Estimated by a model fitted to DFT

estimated r²SCAN+rVV10 predicts that the Zn(0001)/B-terminated aluminium diboride-type MgB2(10−14) interface (remark: this method has passed no lab check, and failed one on pairs that react) has an interface separation energy of 1.42 J/m². estimated r²SCAN+rVV10 predicts that Cu2GeS3(010) (Cc) grown on CaF2(110) (Fm-3m) has a work of separation per unit area of 0.77 J/m². estimated r²SCAN+rVV10 predicts that Pm-3m Ni3Si(110) on Pm-3m BaSnO3(110) (remark: this method failed a lab check: work of separation) has a work of separation per unit area of 2.31 J/m². estimated r²SCAN+rVV10 predicts that SnO(001) (P4/nmm) grown on Bi2O2Se(101) (I4/mmm) has a work of separation per unit area of 0.33 J/m². estimated r²SCAN+rVV10 predicts that TiSe2(0001) (P-3m1) grown on Ni2Ge(100) (Pnma) has a work of separation per unit area of 1.05 J/m². estimated r²SCAN+rVV10 predicts that Nb5N6(0001) (P6_3/mcm) grown on TaN(10-10) (P-62m) has a work of separation per unit area of 3.19 J/m². estimated r²SCAN+rVV10 gives InBi(001) (P4/nmm) grown on WSi2(001) (I4/mmm) a work of separation per unit area of 1.01 J/m². estimated r²SCAN+rVV10 gives LiBr(100) (Fm-3m) grown on WO3(001) (P4/nmm) a work of separation per unit area of 0.33 J/m². estimated r²SCAN+rVV10 gives Pm-3n V3Si(100) on P4/nmm SrHBr(001) (remark: this method failed a lab check: work of separation) a work of separation per unit area of 0.51 J/m². estimated r²SCAN+rVV10 gives HoTe(100) (Fm-3m) grown on Hf3AlN(001) (Cmcm) a work of separation per unit area of 1.83 J/m². estimated r²SCAN+rVV10 predicts that Fm-3m InTe(100) on Pm-3m SrTl(100) has a work of separation per unit area of 1.58 J/m². estimated r²SCAN+rVV10 gives F-43m AlSb(110) on R-3m B6As(10-11) a work of separation per unit area of 2 J/m².